Approximate values from a learned model for real and hypothetical materials (not calculations):

Br6CsLiPa (P-31c) by ML-r2SCAN+rVV10 shifted to the HSE06 gap -> efficiency of an ideal solar cell 0.5 μm thick by direct absorption 0 %
As4CaIn2Sr2 (C2/m) by ML-r2SCAN+rVV10 shifted to the HSE06 gap -> efficiency of an ideal solar cell 0.5 μm thick by direct absorption 20 %
GaHgInSe4 (I-4) by ML-r2SCAN+rVV10 shifted to the HSE06 gap -> efficiency of an ideal solar cell 0.5 μm thick by direct absorption 27 %
AgKRbSb (P2_1/m) by ML-r2SCAN+rVV10 shifted to the HSE06 gap -> efficiency of an ideal solar cell 0.5 μm thick by direct absorption 18 %